Learned estimates of DFT results

With ML-r²SCAN, we obtain for Na10Sr2Ca3O20 [C2/c] a bulk modulus B of 66 GPa.
With ML-r²SCAN, we obtain for SrP3 [C2/m] a CBM effective mass of 0.43 m0.